formula & theory & remark & electron barrier from the first layer into the second [eV] \\
\hline
ZnSe/In$_{0.0625}$Al$_{0.875}$Ga$_{0.0625}$As heterojunction, (001) orientation, at the in-plane lattice constant of GaAs & ML-HSE06 + SOC & this method failed a lab check & 0.17 \\